Crystal	Symmetry	Case	Functional	Remark	(-/0) charge transition level above the VBM [eV]
NaCaSiO3(OH)	P21	Al on Si's site	ML-r2SCAN with HSE06 band edges	further charges may be stable	1.63
SnBe₂SiAs₄	I4̄	phosphorus substitutional on silicon	ML-r2SCAN with HSE06 band edges	further charges may be stable	1.35
Li2ZnSnS4	I-4	Li on Zn's site	ML-DD-RSH-CAM	further charges may be stable	1.08
SrAgScSe3	P21/m	Mg on Sc's site	ML-HSE06	further charges may be stable	0.03
Ca2AuSb	Fm-3m	Sn on Sb's site	ML-r2SCAN+rVV10 with HSE06 band edges	further charges may be stable	0.00
MgSiP₂	I4̄2d	aluminum substitutional on silicon	ML-r2SCAN with HSE06 band edges	further charges may be stable	0.22
NbAg₃Te₄	P4̄3m	tellurium self-interstitial	ML-r2SCAN+rVV10 with HSE06 band edges	further charges may be stable	1.28
Ga₂InSe₃S	Cc	indium antisite on the gallium site	ML-DD-RSH-CAM	further charges may be stable	2.43
In₂ZnTeSe₃	P1	carbon substitutional on selenium	ML-DD-RSH-CAM	further charges may be stable	1.20
TiHfCa₂O₆	P4mm	niobium substitutional on hafnium	ML-r2SCAN with HSE06 band edges	further charges may be stable	4.11
Cd₂BeTe₃	Pna2₁	lithium substitutional on beryllium	ML-r2SCAN	further charges may be stable	0.08
ZnBa₂Sb₂	Ibam	sodium substitutional on barium	ML-HSE06	further charges may be stable	0.02
Y₂BaSi₂O₇H₂	P1̄	oxygen vacancy	ML-DD-RSH-CAM	further charges may be stable	6.95
SnO₂	Pbcn	cobalt substitutional on tin	ML-r2SCAN with HSE06 band edges	further charges may be stable	2.26
Hg₃MgSe₄	P4̄3m	lithium substitutional on mercury	ML-r2SCAN+rVV10 with HSE06 band edges	further charges may be stable	0.03
MgSiO₃	R3̄	nitrogen substitutional on oxygen	ML-HSE06	further charges may be stable	3.23
InGaP2	P-4m2	Ge on P's site	ML-HSE06	further charges may be stable	0.31
ScAsS₄	I4̄	arsenic self-interstitial	ML-r2SCAN+rVV10 with HSE06 band edges	further charges may be stable	1.77
AlN	F-43m	C on N's site	ML-HSE06	further charges may be stable	1.97
Lu2OCl4	P42/n	Lu on Cl's site	ML-r2SCAN with HSE06 band edges	further charges may be stable	5.10
AuLaBaTeSe₂	Cmcm	selenium vacancy	ML-DD-RSH-CAM	further charges may be stable	1.86
Ge₂SeS₃	Cmcm	nitrogen substitutional on selenium	ML-HSE06	further charges may be stable	0.97
InCuGe₂P₄	P2₁2₁2₁	cobalt substitutional on indium	ML-r2SCAN+rVV10 with HSE06 band edges	further charges may be stable	0.29
InCuSiS₄	I4̄	nitrogen substitutional on sulfur	ML-DD-RSH-CAM	further charges may be stable	2.21
Mg₂AsPO₇	Cm	arsenic vacancy	ML-r2SCAN with HSE06 band edges	further charges may be stable	2.83
CdCu₂SiSe₂S₂	C2	nitrogen substitutional on selenium	ML-r2SCAN with HSE06 band edges	further charges may be stable	0.48
double perovskite ErNaCs₂Cl₆	-	zirconium substitutional on erbium	ML-HSE06	further charges may be stable; 4f levels left out	5.71
NbCu₃S₄	P4̄3m	iron substitutional on niobium	ML-DD-RSH-CAM	further charges may be stable	1.21
BaZn3O4	Cmmm	Zn vacancy	ML-HSE06	further charges may be stable	0.54
MoFeS₄	P2	molybdenum vacancy	ML-HSE06	further charges may be stable	0.65
CaAg2SiSe4	I222	interstitial H	ML-r2SCAN+rVV10 with HSE06 band edges	further charges may be stable	0.00
AlTlAg₂Te₄	I4̄	strontium substitutional on tellurium	ML-HSE06	further charges may be stable	0.68